Surrogate-model predictions

sapphire (alumina), interstitial F atom next to an interstitial Cl atom (F_i–Cl_i); estimated HSE06 (remark: shallow levels aren't counted); transition level above valence band (+1/0): 1.6 eV
zinc-blende ZnSe (F-43m), W on Zn's site next to interstitial O; ML-HSE06 (remark: shallow levels aren't counted); transition level above valence band (0/-1): 2.36 eV